# Values estimated by a neural network

When Sᵢ migration in orthorhombic CdZnTeS in Pmma, No. 51 (path: the easiest) is calculated with ML-r²SCAN+rVV10 on a learned potential's paths, the activation barrier for hopping is 0.48 eV.

We ran ML-r²SCAN+rVV10 on Li2AgAlAs2 in P42/nnm and found that its formation enthalpy is -0.55 eV per atom.

When the AuGa/6H-SiC(000-1) metal-semiconductor junction is calculated with ML-r2SCAN meta-GGA, the energy per unit interface area is 1.56 J/m2.

We ran ML-r2SCAN meta-GGA on a (001) slab of monoclinic Y₅NbC₅ in C2/m, No. 12 and found that its E_surf is 1.07 J/m2.

We ran ML-r²SCAN with HSE06 band edges on the pentaniobium trisilicide/3C-SiC(110) metal-semiconductor junction (remark: this method failed a lab check) and found that its ΦBn is 0.50 eV.

When the BaAu₂O₄(101) [I4₁/a]/barium orthotitanate (10-1) [P2₁/c] heterojunction is calculated with ML-r²SCAN+rVV10 with HSE06 band edges, the VBO (BaAu₂O₄ − Ba₂TiO₄) is 0.71 eV.

When 72.6HfO₂·21La₂O₃·6.4Al₂O₃ glass is calculated with ML-r²SCAN+rVV10 (remark: a learned potential made the glass), the mass density is 7.78 g/cm3.

We ran ML-r²SCAN with HSE06 band edges on Ba_Se in monoclinic Cu₆Zn₃Sn₃Se₄S₈ in Cm, No. 8 (remark: further charges may be stable) and found that its acceptor ionization energy (0/-) is 0.75 eV.

We ran ML-r2SCAN meta-GGA on orthorhombic RhZn₅ in Cmmm, No. 65 and found that its formation enthalpy is -0.23 eV per atom.

We ran ML-r2SCAN meta-GGA on a (100) slab of tetragonal Ca₂GeSiN₄ in I-4, No. 82 and found that its E_surf is 1.86 J/m2.

When N on Se's site in Ag2SnTe2Se in Cmc21 (in the growth that favours it most) is calculated with ML-r²SCAN+rVV10 with HSE06 band edges (remark: further charges may be stable), the E_form (EF at midgap) is 3.01 eV.

We ran ML-r²SCAN+rVV10 on monoclinic Sn₃SeS₂ in P2₁/m, No. 11 (at 300 K) and found that its monoisotopic lattice thermal conductivity is 1.26 W m⁻¹ K⁻¹.

When tetragonal MgIr₄Sn₃ in I4/mmm, No. 139 is calculated with ML-r2SCAN meta-GGA, the formation enthalpy is -0.19 eV per atom.

When orthorhombic Sr₄PtAu₃ in Pmm2, No. 25 is calculated with ML-r2SCAN meta-GGA, the bulk modulus B0 is 44.9 GPa.

When Ge₂₃Sb₁₅Te₇S₅₅ glass is calculated with ML-r²SCAN+D3 (remark: a learned potential made the glass), the predicted gap without tail states is 1.92 eV.

When amorphous SiO2/HfO2 with an oxide layer of 75% Sn and 25% Gd is calculated with ML-r2SCAN meta-GGA (remark: a learned potential made the glass; this method failed a lab check; the HfO2 is largely crystalline), the Vth change is -0.120 V.

We ran ML-r²SCAN+rVV10 on tetragonal Na₂MgSnSe₄ in I-42m, No. 121 (at 300 K) and found that its monoisotopic lattice thermal conductivity is 1.05 W m⁻¹ K⁻¹.

We ran ML-r²SCAN+rVV10 on orthorhombic Nb₉Ni₅Rh₆ in Cmmm, No. 65 and found that its bulk modulus B0 is 236 GPa.

We ran ML-r2SCAN meta-GGA on crystalline MoCoC2 on amorphous Al2O3 (remark: a learned potential made the glass; this method failed a lab check) and found that its EWF is 4.43 eV.

We ran ML-RPBE on a (10-17) slab of rhombohedral SnSb₆Te₁₀ in R-3m, No. 166 and found that its RPBE adsorption energy of CO is 0.00 eV.

When dilute-limit Ta incorporation in Cu is calculated with ML-r2SCAN meta-GGA, the heat of solution with respect to the pure elemental solute is 1.39 eV.

We ran ML-r2SCAN meta-GGA on tetragonal Y₂BCu₂ in I4/mmm, No. 139 and found that its formation enthalpy is -0.21 eV per atom.

We ran ML-r2SCAN meta-GGA on triclinic Zn₂Cu₃Ag₃Ir₂₄Pt₆ in P1, No. 1 and found that its plasma energy ħω_p is 3.02 eV.

We ran ML-r2SCAN meta-GGA on monoclinic MgInGa₂Ni₂Rh₂ in Cm, No. 8 and found that its G is 49.0 GPa.